Estimated by a model fitted to DFT

{"compound": "trigonal Co₂AlSi₂(011̄1)/cubic Si(100) stack", "method": "ML-r2SCAN+rVV10", "remark": "this method failed a lab check: work of separation", "work per unit area to separate the interface into two free surfaces [J/m^2]": 2.5}